Estimates from a network trained on simulations for known or invented materials.

PdAs2S4 (Pca21, #29); ML-r2SCAN+rVV10; electron band mass: 0.88 m_0